Estimated by a model fitted to DFT

zinc-blende CdTe, interstitially diffusing Pd, q = +1 | surrogate HSE06 | migration energy 0.36 eV
rock-salt MgO, As_O–V_O complex, q = +1 | ML-predicted r2SCAN | rate-limiting migration barrier 3.06 eV